According to ML-DFT-r2SCAN, Ni2O3 (R-3c) has a size of the spin polarisation at Fermi level of 100.0 %.

According to ML-r²SCAN+rVV10, C2/m Ni3Sn4(100) on Fm-3m Rh2P(111) has a shortest distance across of 2.32 Å.

At the ML-r²SCAN+rVV10 shifted to the HSE06 gap level, BiBrCFY (C2221) shows an efficiency of an ideal solar cell 0.5 μm thick by direct absorption of 15.9 %.

At the ML-r²SCAN+rVV10 level, a P-6m2 WC(10-10)/P21/m Ta2Se3(10-1) stack, lattice match 2 shows a shortest distance across of 2.34 Å.